ML estimates for materials that may not exist (not calculations).

PtIn2 in Imma
functional: ML-r2SCAN
α_s (opaque sample): 29.1 %